Machine-learning estimates, not calculations

{"compound": "wurtzite AlN", "system": "nearest-neighbor pair of interstitial sodium and a Zr_Al substitution", "method": "surrogate HSE06", "remark": "shallow levels aren't counted", "0/-1 level, VBM-referenced [eV]": 5.33}
{"compound": "monoclinic HfO2", "system": "Ag on Hf's site next to interstitial Co", "method": "surrogate HSE06", "remark": "shallow levels aren't counted", "+2/+1 level relative to the VBM [eV]": 0.94}
{"compound": "zinc-blende GaAs", "system": "nearest-neighbour pair of the V_As defect and Ba on the Ga sublattice", "method": "ML-HSE06", "remark": "shallow levels aren't counted", "0/-2 charge-state transition energy above the VBM [eV]": 1.12}
{"compound": "zinc-blende SiGe", "system": "B_Si-C_i pair, an ordered alloy", "method": "ML-estimated HSE06", "remark": "shallow levels aren't counted", "(0/-1) level measured from the valence band maximum [eV]": 0.67}
{"compound": "4H-SiC", "system": "complex of Cl in place of one C atom and an O_C substitution", "method": "estimated HSE06", "remark": "shallow levels aren't counted", "thermodynamic 0/-1 level above the valence band [eV]": 2.83}
{"compound": "α-quartz SiO2", "system": "barium replacing a silicon atom next to lithium in place of one silicon atom", "method": "ML-HSE06", "remark": "shallow levels aren't counted", "ε(+1/0) above the valence band maximum [eV]": 1.68}
{"compound": "Hf0.5Zr0.5O2 in hafnia's polar orthorhombic form, with Hf and Zr in alternate (001) planes", "system": "complex of substitutional Ca on the Zr sublattice and substitutional N on the O sublattice", "method": "ML-HSE06", "remark": "shallow levels aren't counted", "E(-1/-3) − E_VBM [eV]": 2.49}
{"compound": "zinc-blende InP", "space_group": "F-43m", "system": "Li_In substitution paired with a fluorine interstitial", "method": "estimated HSE06", "remark": "shallow levels aren't counted", "transition level above valence band (-1/-2) [eV]": 1.21}